Approximate values from a learned model for possibly hypothetical materials.

1. SrMg5P4 (space group P-3m1): ML-r²SCAN m*_h,∥c 0.19 m0
2. CdCo2NiP3O13 (space group Cm): ML-r2SCAN+SOC spin splitting of the conduction band 0 meV
3. Ga2TeSe2 (space group I41md): ML-r2SCAN+rVV10 and r2SCAN magnitude of the hydrostatic piezoelectric coefficient d_h 1.2 pC/N
4. CuRu (space group Pm-3m): ML-r²SCAN mean-field ordering temperature 220 K
5. Sr2CaAu4Sn3 (space group P-4m2): ML-r²SCAN reflectance at a wavelength of 550 nm 54 %
6. Ba2ZnAs2 (space group Cmc21): ML-r2SCAN+rVV10 maximum phonon wavenumber 213 1/cm
7. Ba2Cu3Si5 (space group Ibam): ML-r²SCAN localized surface plasmon resonance quality factor −ε_1/ε_2 at 633 nm 0.0
8. AlBTe2 (space group P4/mmm): ML-r²SCAN mass per unit volume 4.9 g/cm³
9. Sr2CaSi3Te3O6 (space group C2/c): ML-r2SCAN+SOC k-linear spin-splitting coefficient of the valence band 0.000 eV Å
10. Ag2B2TeS3 (space group C2): ML-r2SCAN+rVV10 Debye temperature (Θ_D) 286 K
11. MgZn3TeMo3O16 (space group Cmce): ML-r2SCAN shifted to the HSE06 gap refractive index along the c axis at 589 nm 2.1
12. TiSnMoO6 (space group P42nm): ML-r2SCAN+U and HSE06 energy harvesting figure of merit in the optimum orientation 0.5 GPa